# Output of a DFT surrogate

When a cubic La<sub>2</sub>Hf<sub>2</sub>O<sub>7</sub>(110)/cubic BaF<sub>2</sub>(110) stack is calculated with ML-r2SCAN+rVV10 with HSE06 band edges, the barrier height for holes going from La<sub>2</sub>Hf<sub>2</sub>O<sub>7</sub> to BaF<sub>2</sub> is 2.51 eV. When a trigonal SrMg<sub>2</sub>As<sub>2</sub>(10-11)/rhombohedral Ba<sub>2</sub>NF(10-14) stack is calculated with ML-r2SCAN+rVV10 with HSE06 band edges, the barrier height for holes going from SrMg<sub>2</sub>As<sub>2</sub> to Ba<sub>2</sub>NF is 0.40 eV. We ran ML-r2SCAN+rVV10 with HSE06 band edges on an orthorhombic Cd<sub>2</sub>GeAs<sub>4</sub>(001)/cubic GeTe(100) stack and found that its barrier height for holes going from Cd<sub>2</sub>GeAs<sub>4</sub> to GeTe is -0.48 eV. When a rhombohedral RbPrSe<sub>2</sub>(0001)/cubic Cu<sub>3</sub>PSe<sub>4</sub>(110) stack, lattice match 2 is calculated with ML-r2SCAN+rVV10 with HSE06 band edges (remark: 4f levels left out), the barrier height for holes going from RbPrSe<sub>2</sub> to Cu<sub>3</sub>PSe<sub>4</sub> is 0.60 eV. When a cubic SrZrO<sub>3</sub>(100)/orthorhombic ZrGeTe<sub>4</sub>(010) stack is calculated with ML-r2SCAN+rVV10 with HSE06 band edges, the barrier height for holes going from SrZrO<sub>3</sub> to ZrGeTe<sub>4</sub> is -1.56 eV. When an orthorhombic PrScO<sub>3</sub>(100)/orthorhombic SrGd<sub>2</sub>O<sub>4</sub>(100) stack is calculated with ML-r2SCAN+rVV10 with HSE06 band edges (remark: 4f levels left out), the barrier height for holes going from PrScO<sub>3</sub> to SrGd<sub>2</sub>O<sub>4</sub> is -0.59 eV. We ran ML-r2SCAN+rVV10 with HSE06 band edges on a cubic CaTe(100)/monoclinic ZrO<sub>2</sub>(11-1) stack and found that its barrier height for holes going from CaTe to ZrO<sub>2</sub> is 3.29 eV. When F-43m GaSb(110) on P3121 GaPO4(0001) is calculated with ML-r2SCAN+rVV10 with HSE06 band edges, the barrier height for holes going from GaSb to GaPO<sub>4</sub> is 3.91 eV. When a P-AuBr(001)/tetragonal WO<sub>3</sub>(001) stack is calculated with ML-r2SCAN+rVV10 with HSE06 band edges, the barrier height for holes going from AuBr to WO<sub>3</sub> is 1.72 eV. When a rhombohedral MoS<sub>2</sub>(0001)/hexagonal SrIn<sub>2</sub>P<sub>2</sub>(0001) stack is calculated with ML-r2SCAN+rVV10 with HSE06 band edges, the barrier height for holes going from MoS<sub>2</sub> to SrIn<sub>2</sub>P<sub>2</sub> is -0.55 eV. We ran ML-r2SCAN+rVV10 with HSE06 band edges on F-43m SiGe(110) on F-43m BN(111)B and found that its barrier height for holes going from SiGe to BN is 2.06 eV. When a monoclinic In<sub>6</sub>S<sub>7</sub>(001)/orthorhombic MoO<sub>3</sub>(100) stack is calculated with ML-r2SCAN+rVV10 with HSE06 band edges, the barrier height for holes going from In<sub>6</sub>S<sub>7</sub> to MoO<sub>3</sub> is 2.90 eV. We ran ML-r2SCAN+rVV10 with HSE06 band edges on an orthorhombic MgB<sub>4</sub>(101)/cubic BN(110) stack and found that its barrier height for holes going from MgB<sub>4</sub> to BN is 3.37 eV. When P21/m ZrSe3(001) on P3221 SiO2(01-11), fit 2 is calculated with ML-r2SCAN+rVV10 with HSE06 band edges, the barrier height for holes going from ZrSe<sub>3</sub> to SiO<sub>2</sub> is 3.29 eV. We ran ML-r2SCAN+rVV10 with HSE06 band edges on Fm-3m LaN(100) on F-43m InP(110) and found that its barrier height for holes going from LaN to InP is -0.01 eV. When Pnma GeSe(001) on F-43m InAs(110) is calculated with ML-r2SCAN+rVV10 with HSE06 band edges, the barrier height for holes going from GeSe to InAs is 0.16 eV. When a tetragonal Sm<sub>2</sub>O<sub>2</sub>Te(103)/cubic SrTiO<sub>3</sub>(110) stack, lattice match 2 is calculated with ML-r2SCAN+rVV10 with HSE06 band edges (remark: 4f levels left out), the barrier height for holes going from Sm<sub>2</sub>O<sub>2</sub>Te to SrTiO<sub>3</sub> is 2.46 eV. We ran ML-r2SCAN+rVV10 with HSE06 band edges on a cubic LiCl(100)/orthorhombic GeS(001) stack and found that its barrier height for holes going from LiCl to GeS is -2.65 eV. We ran ML-r2SCAN+rVV10 with HSE06 band edges on a hexagonal AlN(0001)A/rhombohedral In<sub>6</sub>WO<sub>12</sub>(0001) stack and found that its barrier height for holes going from AlN to In<sub>6</sub>WO<sub>12</sub> is 1.08 eV. When a hexagonal BN(0001)/NaCl-type LuN(100) stack is calculated with ML-r2SCAN+rVV10 with HSE06 band edges, the barrier height for holes going from BN to LuN is -3.21 eV. We ran ML-r2SCAN+rVV10 with HSE06 band edges on a matlockite-type BaHCl(001)/tetragonal MgH<sub>2</sub>(100) stack, lattice match 2 and found that its barrier height for holes going from BaHCl to MgH<sub>2</sub> is 0.54 eV. When an α-B<sub>6</sub>O(0001)/orthorhombic Si<sub>2</sub>CN<sub>4</sub>(100) stack is calculated with ML-r2SCAN+rVV10 with HSE06 band edges, the barrier height for holes going from B<sub>6</sub>O to Si<sub>2</sub>CN<sub>4</sub> is 0.35 eV. We ran ML-r2SCAN+rVV10 with HSE06 band edges on Fm-3m HfO2(111) on Pna21 MgSiN2(100) and found that its barrier height for holes going from HfO<sub>2</sub> to MgSiN<sub>2</sub> is -1.22 eV. When a half-Heusler LiAlGe(110)/cubic Ag<sub>2</sub>O(110) stack is calculated with ML-r2SCAN+rVV10 with HSE06 band edges, the barrier height for holes going from LiAlGe to Ag<sub>2</sub>O is 1.26 eV.